Machine-learning estimates for known or invented materials (not simulated directly):

NaGeSbO₅ (#15) was studied in ML-r2SCAN shifted to the HSE06 gap, where its linear absorption coefficient (direct transitions, 589 nm) equals 0.0 per μm.

CsLiZnGeP₄ (#82) was studied in ML-r2SCAN+rVV10 shifted to the HSE06 gap, where its linear absorption coefficient (direct transitions, 589 nm) equals 0.3 per μm.